Machine-learning estimates for possibly hypothetical materials (not simulated directly)

When K₂CrS₄ (space group Pnma) is calculated with ML-r2SCAN, the average LO phonon energy is 17.4 meV.
When NaCdSb (space group Pnma) is calculated with ML-r2SCAN+rVV10 shifted to the HSE06 gap, the RI at 589 nm (along c) is 4.47.